Surrogate-model predictions

compound	space group	case	theory	migration barrier [eV]
niobium metal (Nb)	-	diffusion of interstitial N	ML-predicted DFT (r2SCAN)	1.3
zinc-blende boron monoarsenide	#216	vacancy-mediated Hf diffusion on the B sublattice, q = +1	ML-DFT (r2SCAN)	4.07